Machine-learning estimates, not calculations

[surrogate r2SCAN+rVV10] NiMnSb(110) (F4̄3m) covered by ErSb(100) (Fm3̄m): ideal work of separation (W_sep) = 1.5 J/m^2
[surrogate r2SCAN+rVV10] OsP₂(010) (Pnnm) covered by CoGa(110) (Pm3̄m) (remark: this method failed a lab check: work of separation): ideal work of separation (W_sep) = 2.9 J/m^2